All values below are estimates from a machine-learned model of what the named method would give, not calculations or measurements. Some random noise has been added.

The predicted work of adhesion (energy per area to part the interface into relaxed surfaces, leaving the impurity where the energy is lower) for an overlayer of Pt(001) on NaTaO3(120) (orthorhombic perovskite structure) with 7.5 Si atoms per square nanometre at the buried interface (remark: not checked against measurements), using estimated r2SCAN, is 0.9 J/m².
At the estimated HSE06 level, the binding energy of the added interstitial for the Mg2V cluster in germanium after capturing the Ru_i defect (remark: all defects neutral) is about 2.1 eV.
Method: estimated HSE06; property: pair binding energy (energy of the isolated neutral defects minus that of the neutral pair); structure: a defect pair in 4H-SiC with Mn at an interstitial site next to Ru at an interstitial site; value: 2.3 eV.
Note on an extra C atom between lattice sites added to the dopant-decorated vacancy GaV in germanium: incremental binding energy (separate cluster and interstitial minus the combined complex, all neutral) with estimated HSE06 is 5.21 eV.
